ML-r2SCAN meta-GGA predicts that rhombohedral LiO₆SbW (R3, #146) (remark: without LO-TO splitting) has a top optical phonon of 923 cm-1.

ML-r²SCAN+rVV10 gives Au(111) on CaF2(111) (fluorite structure) (remark: this method failed a lab check) a work of separation of 0.41 J/m².

ML-r²SCAN with HSE06 band edges predicts that α-Ga₂O₃(0001) contacted by Yb (remark: this method failed a lab check) has an electron barrier of -0.08 eV.

ML-r2SCAN meta-GGA predicts that Sn3Zr5 (P4/mmm) has a plasma frequency of 3.27 eV.

ML-r²SCAN+rVV10 predicts that CaTi₂O₄(001) covered by Ca₃BiN(110) (remark: this method failed a lab check) has a work of separation of 1.44 J/m².

ML-HSE06+SOC predicts that an InP/ZnCdS (Zn fraction 0.375) heterostructure, pseudomorphic on ZnSe(001) (remark: this method failed a lab check) has an electron barrier from the first layer into the second of -0.10 eV.

ML-r²SCAN+rVV10 gives Fe(110) on YOF(0001) (remark: this method failed a lab check) a work of separation of 0.56 J/m².

ML-DD-RSH-CAM gives a B atom occupying a Mg lattice site in monoclinic HfMg₂O₄ (C2/m, #12) (remark: further charges may be stable) a transition level above valence band (0/-1) of 6.96 eV.

ML-r2SCAN meta-GGA gives a (10-2)-oriented monoclinic BO₈RbSi₃ surface (C2, #5) an ionization energy of 6.09 eV.

ML-r2SCAN meta-GGA predicts that monoclinic H₄P₂Sr₃ (P2₁/m, #11) has a hole mass of 0.78 m_e.

ML-r²SCAN+rVV10 predicts that the (001) surface of monoclinic potassium gallium sulfate (KGa(SO₄)₂) (C2/m, #12) has an ionization energy of 5.59 eV.

ML-r²SCAN+U+rVV10 and HSE06 gives Rb2NiO2 (P-1) an electronic permittivity of 2.95.